| Formula | Space group | Theory | ε″ (interband, 3 eV) |
|---|---|---|---|
| tetragonal yttrium magnesium platinum germanide Y2MgPt4Ge3 | P-4m2 | ML-r²SCAN | 10 |
| trigonal LuOsPd intermetallic | P3 | ML-r²SCAN | 16 |